Rough figures, taken from calculations and perturbed at random

## alpha-Al2O3 (R-3c), La on Al's site next to Si on Al's site
approximate HSE06 results
binding energy of the complex (isolated defects minus complex) for (La_Al-Si_Al)′ formed from La_Al^{×} + Si_Al′: 0.19 eV

## hexagonal GaN, Mg_Ga-Sn_Ga pair
approximate HSE06 results
binding energy of the complex (isolated defects minus complex) for (Mg_Ga-Sn_Ga)^{×} formed from Mg_Ga′ + Sn_Ga^{•}: 0.35 eV

## monoclinic HfO2 (No. 14), F_O-H_i pair
approximate HSE06 results
binding energy of the complex (isolated defects minus complex) for neutral defects: 2.98 eV

## monoclinic ordered Hf0.5Zr0.5O2 (No. 7), Y_Zr-Va_O pair, ordered alloy phase
approximate HSE06 results
binding energy of the complex (isolated defects minus complex) for neutral defects: 3.72 eV

## diamond cubic Si, B_Si-Ga_Si pair
approximate HSE06 results
binding energy of the complex (isolated defects minus complex) for (B_Si-Ga_Si)′′ formed from B_Si′ + Ga_Si′: -0.3 eV

## cubic diamond (C), O_C-Sn_C pair
approximate HSE06 results
binding energy of the complex (isolated defects minus complex) for n-type limit, E_F = E_c: 5.03 eV

## zinc-blende InP (No. 216), O_P-Si_In pair
approximate HSE06 results
binding energy of the complex (isolated defects minus complex) for E_F = E_v + E_g/2: 0.27 eV

## α-quartz SiO2, Sn_Si-Va_Si pair
approximate HSE06 results
remark: Sn_Si–v_Si(0) may not be converged; Sn_Si–v_Si can rearrange into a lower defect
binding energy of the complex (isolated defects minus complex) for neutral defects: 1.17 eV